Estimates, from a fitted model

Columns: ML-estimated direct band gap [electron volts]; ML-estimated characteristic Debye temperature [K]; ML-estimated heat of formation [eV/atom]; ML-estimated static relative permittivity
strontium silver tin selenide (Sr₃Ag₂Sn₂Se₈): 1.81 200 -1.1 17
cubic K₂AgLuCl₂I₄ (Fm-3m): 3.92 130 -1.6 7.9
strontium lanthanum niobium oxide (Sr₂LaNbO₆): 4.83 400 -3.3 33
Rb1.6Cs0.4TeI6: 1.69 110 -0.8 9
ordered Sc₂Sn₆Te₇.₅Se₁.₅: 0.39 200 -0.61 110
C₃F₁₈N₃Bi₂I₉: 3.06 130 -1.2 6.7
LiBSe2: 3.01 290 -0.70 7.9
La₂TeS₂: 2.59 220 -2.3 17
Ba3Sc2SeO5 (P4/mmm): 3.70 320 -3.3 21
(CH₃NH₃)₃Bi₂Cl₉: 3.91 210 -0.53 7.8
yttrium molybdenum nitride (YMoN₃): 2.22 420 -1.0 19
Si₀.₀₇AgIn₀.₉₃O₂: 2.74 280 -1.3 12
S2Pb: 1.51 210 -0.36 63
rhombohedral Fe₂PBr (R-3m): 1.20 260 -0.47 13
Ga₂Tl₂TeC₆S₁₂: 2.87 170 -0.13 9
Cr4Ge2H6Se6S: 1.64 220 -0.36 10
silver indium tin oxide (AgIn₀.₈₉Sn₀.₁₁O₂): 2.82 290 -1.2 12
SbAsS: 1.04 230 -0.18 63
N₂ZnPd: 1.34 410 0.08 16
calcium platinum sulfide (CaPtS₃): 1.74 260 -1.1 13
TbSrAgSe3 (Pnma): 2.36 220 -1.7 14
IrGe₃Sb₃: 0.69 300 -0.27 30
tin potassium oxide (Sn₂K₆O₇): 4.09 300 -1.8 7.6
B₇H₈Pt₂: 3.72 300 -0.05 7.0